Estimated by a model fitted to DFT

ML-r2SCAN+rVV10 predicts that rhombohedral NdAlO$_{3}$(0001) on a monoclinic ScNbO$_{4}$(010) substrate has a work per unit area to separate the interface into two free surfaces of 1.81 J/m².
ML-r2SCAN+rVV10 gives Be(0001) on YF3(001) (β-YF3 structure) (remark: this method failed a lab check: a work of adhesion's change between two substrates) a reversible work per unit area to separate the interface into two free surfaces of 0.53 J/m².